Estimates, from a fitted model

For each compound: ML-estimated average volume per atom [Å³]; ML-estimated highest phonon frequency [cm⁻¹]; ML-estimated Young's modulus [GPa]; ML-estimated melting point [K]
K2MgBr4 (Pnma, orthorhombic) is 32.1, 254, 21.9, 810
B0.37C0.63Nb2S is 13.92, 690, 259, 2300
H15W3C15Cl11 is 14.61, 3155, 14.3, 500
SrNiSi2.7Ge0.3 (I4mm) is 17.49, 368, 145, 1400
CoTlPO4 is 14.71, 1127, 59, 1100
MgCd3S4 is 24.3, 339, 48.4, 1600
Zn4N6O19 is 11.96, 1533, 32.8, 580
CsAg3O2 is 23.2, 518, 22.2, 900
CdS2Sn is 23.2, 280, 47.7, 1000
Mg4AsO6F is 10.86, 891, 162, 1900
CsNO3Se6Si4 is 24.4, 1177, 32.7, 930
Sr2Ce2SbO6 is 16.77, 619, 118, 2000
SrRh2O4 is 11.59, 609, 179, 1900
Na2S4Mo is 24.0, 484, 23.8, 860
KBrH8C6N4 is 11.94, 3095, 18.2, 530
NiTeC3H10N2 is 10.37, 3231, 23.3, 490
Na2CsAlP2 is 25.6, 409, 42.8, 1100
Zr2Ga8Rh is 17.04, 267, 148, 1400
CdFe2Si2 is 13.91, 442, 197, 1300
Na3Y14Ta6O36 is 12.98, 821, 182, 2200
KHo3V2Zn2O12 is 13.14, 855, 130, 1600
C2Ni0.8Co0.2Ho is 11.92, 1069, 235, 1800
TlO3 is 13.35, 920, 68, 790
Cu2In2SiS6 is 20.6, 536, 65, 1300
AsH5CFO2 is 10.17, 2921, 18.1, 390
CsH2C3S is 16.65, 3125, 12.7, 550
Tm2PbSe4 is 26.5, 184, 75, 1600
CdBiTe2Cl is 30.4, 180, 38.1, 870
Bi14PdCl16 is 30.1, 232, 23.5, 610
TiFeGe is 14.12, 331, 201, 1700
K7La3AuBr15Cl4 is 33.4, 234, 19.6, 810
KCr2NO4F2 is 13.18, 1158, 76, 1100